Mg$_{2}$O$_{3}$F (#63) by ML-DFT-HSE06 => estimated band gap 4.44 eV